At the ML-r2SCAN level, BaYAl (I4mm, #107) shows a colour parameter L* of 76.5.

At the ML-r2SCAN+rVV10 level, GaSn2S (I-42d, #122) shows a colour parameter L* of 71.0.

At the ML-r2SCAN+rVV10 level, La6As2Bi3C (C2/m) shows a colour parameter L* of 63.7.

At the ML-r2SCAN level, NdTi6Mn4Ga15Pt (P4/mmm, #123) shows a colour parameter L* of 77.7.

At the ML-r2SCAN+rVV10 level, La6As2S3Se (C2/m, #12) shows a colour parameter L* of 48.8.

According to ML-r2SCAN, BaPdInGe2 (I-4m2, #119) has a colour parameter L* of 77.4.

At the ML-r2SCAN level, RhPdGe (F-43m, #216) shows a colour parameter L* of 78.1.

According to ML-r2SCAN, Ni5ZnAl2 (Pbam, #55) has a colour parameter L* of 83.1.

According to ML-r2SCAN, Ba4Sb3 (P6/mmm, #191) has a colour parameter L* of 66.6.

According to ML-r2SCAN, Zr12Ta2Sn3Ru8Rh9 (R3m, #160) has a colour parameter L* of 76.1.

According to ML-r2SCAN, Ti5MoCo4 (P4/mmm, #123) has a colour parameter L* of 77.4.

At the ML-r2SCAN level, CrMoTe4 (Cm, #8) shows a colour parameter L* of 70.9.

According to ML-r2SCAN, Ba2SrIr2 (Cmmm) has a colour parameter L* of 71.0.

At the ML-r2SCAN level, Nb3Au2 (I4/mmm, #139) shows a colour parameter L* of 79.8.

At the ML-r2SCAN level, MnCuAu2 (Pmmn, #59) shows a colour parameter L* of 79.8.

At the ML-r2SCAN level, Nb5ZnCoSi5Ni (Pmn2_1, #31) shows a colour parameter L* of 76.4.